Estimated by a model fitted to DFT

crystal  space group  system  method  remark  result
rutile SnO2  -  Mg in place of one Sn atom paired with an extra, interstitial Na atom  ML-estimated HSE06  shallow levels aren't counted  thermodynamic charge transition level (+1/0) from the valence band 0.57 eV
polar orthorhombic HfO2  -  nearest-neighbor pair of a tungsten atom occupying a hafnium site and arsenic at an oxygen site  surrogate HSE06  shallow levels aren't counted  transition level above valence band (0/-1) 3.88 eV
wurtzite AlN  P63mc  nearest-neighbor pair of Li on the Al site and substitutional As on the N sublattice  estimated HSE06  shallow levels aren't counted  transition level above valence band (+1/0) 1.93 eV
hexagonal La2O3  -  first-neighbour pair formed by K at an interstitial site and As occupying one O site  ML-HSE06  shallow levels aren't counted  0/-2 level relative to the VBM 5.16 eV
bulk 2H-MoS2  -  single Mg atom replacing Mo next to Fe occupying one Mo site  ML-HSE06  shallow levels aren't counted  -1/-2 thermodynamic level (from VBM) 0.7 eV
alpha-Al2O3  R-3c  Si_O-Cr_i pair  ML-HSE06  shallow levels aren't counted  ε(+1/0) − E_V 4.08 eV
zinc-blende GaP  F-43m  nearest-neighbour configuration of an interstitial F atom and one Ga atom in an interstitial position  ML-HSE06  shallow levels aren't counted  position of the +2/0 level above the VBM 1.03 eV
wurtzite ZnO  -  nearest-neighbor pair of Ta in place of one Zn atom and S on the O site  estimated HSE06  shallow levels aren't counted  ε(+3/+2) − E_V 1.7 eV
SiGe, ordered as zinc blende (the real alloy is random)  -  Sn-on-Ge substitution adjacent to the Co interstitial  ML-estimated HSE06  shallow levels aren't counted  ε(+1/0) − E_V 1.05 eV
fluorite CaF2  -  complex of sulfur in place of one fluorine atom and zirconium replacing a calcium atom  surrogate HSE06  shallow levels aren't counted  +3/+2 ionization level above the VBM 2.65 eV
germanium  -  P_Ge substitutional defect immediately neighbouring the N_i defect  ML-predicted HSE06  shallow levels aren't counted  position of the +1/0 level above the VBM 0.05 eV
wurtzite GaN  P63mc  Nb on Ga's site next to a vacancy of N  surrogate HSE06  shallow levels aren't counted  thermodynamic +3/+2 level above the valence band 1.21 eV
beta-Si3N4  P63/m  interstitial Be atom adjacent to the Ge_Si substitutional defect  ML-HSE06  shallow levels aren't counted  transition level above valence band (0/-2) 4.97 eV
C  Fd-3m  Ge on C's site next to interstitial vanadium (V, which isn't a vacancy)  ML-estimated HSE06 hybrid DFT  shallow levels aren't counted  (1+/0) CTL above the VBM 3.42 eV
monoclinic ZrO2  -  single Na interstitial in the first coordination shell of N on the O sublattice  ML-HSE06  shallow levels aren't counted  E(+3/0) − E_VBM 1.6 eV
4H-SiC  -  Ni_Si-V_Si complex  surrogate HSE06  shallow levels aren't counted  0/-1 level, VBM-referenced 1.16 eV
HfZrO4  Pc  complex of an interstitial Mn atom and the Ca-on-Hf substitution at nearest-neighbour separation, an ordered alloy  ML-predicted HSE06  shallow levels aren't counted  transition level above valence band (-1/-2) 4 eV
zinc-blende AlAs  F-43m  W replacing an Al atom beside substitutional Be on the Al sublattice  ML-predicted HSE06  shallow levels aren't counted  0/-1 thermodynamic level (from VBM) 1.76 eV
bixbyite In2O3  Ia-3  Al_In-S_O complex  estimated HSE06  shallow levels aren't counted  thermodynamic +6/+4 level above the valence band 0.69 eV
beta-Ga2O3  -  single W atom replacing Ga in the first coordination shell of the Hf_Ga substitutional defect  estimated HSE06  shallow levels aren't counted  energy of the +2/+1 transition above the valence band top 3.16 eV
2H-WS2  P63/mmc  complex of substitutional gallium on the sulfur sublattice and a rhenium atom occupying a tungsten site  surrogate HSE06  shallow levels aren't counted  energy of the +1/0 transition above the valence band top 0.23 eV
sphalerite ZnSe  -  Cl occupying one Se site directly beside Sc on the Zn sublattice  ML-predicted HSE06  shallow levels aren't counted  (+2/0) level measured from the valence band maximum 2.2 eV
crystalline InGaZnO4, with Ga and Zn ordered in rows  -  first-neighbour pair formed by the Mn-on-Zn substitution and In at a site normally held by Ga  surrogate HSE06  shallow levels aren't counted  thermodynamic +1/0 level above the valence band 1.17 eV
zinc-blende GaSb  -  Zr on the Ga site beside a Ga atom occupying a Sb site  ML-predicted HSE06  shallow levels aren't counted  transition level above valence band (0/-1) 0.05 eV